Surrogate-model predictions

Formula	Symmetry	System	Functional	Migration barrier [eV]
zinc-blende ZnS	-	diffusion of interstitial lutetium, q=+1	ML-predicted HSE06	1.13
fluorite-type CaF2	-	diffusion of interstitial hafnium, q=+4	estimated HSE06	2.83
wurtzite ZnO	-	vacancy-assisted diffusion of substitutional manganese on zinc sites, q=+1	surrogate r2SCAN	1.45
ZrO2	P42/nmc	As migration by the interstitial mechanism, tetragonal, charge -1	ML-r2SCAN	0.87
GeO2	P3121	B migration by the interstitial mechanism, α-quartz, charge +3	estimated r2SCAN	0.91
zinc-blende CdTe	-	diffusion of interstitial nitrogen, q=0	ML-r2SCAN	0.77
anatase TiO2	-	vacancy-assisted diffusion of substitutional zinc on titanium sites, q=-6	ML-estimated r2SCAN	2.08
BeO	P63mc	P migration by the interstitial mechanism, wurtzite, charge +5	estimated r2SCAN	3.65
zinc-blende BAs	-	diffusion of interstitial gold, q=+1	estimated r2SCAN	1.11
zinc-blende ZnTe	-	diffusion of interstitial tantalum, q=+4	ML-r2SCAN	1.57
ZnSe	F-43m	S migration by the interstitial mechanism, zinc-blende, charge +2	ML-HSE06	0.95
bixbyite Sc2O3	-	vacancy-assisted diffusion of substitutional cadmium on scandium sites, q=-4	ML-r2SCAN	2.34
TiSi2	Fddd	Pt migration by the vacancy mechanism, C54, on Si's site, paired with a vacancy of Si	estimated r2SCAN	1.36
3C-SiC	-	diffusion of interstitial indium, q=+1	estimated r2SCAN	2.2
fluorite-type NiSi2	-	diffusion of interstitial hydrogen	surrogate r2SCAN	0.51
SnO	P4/nmm	Hf migration by the interstitial mechanism, tetragonal, charge +4	estimated HSE06	1.36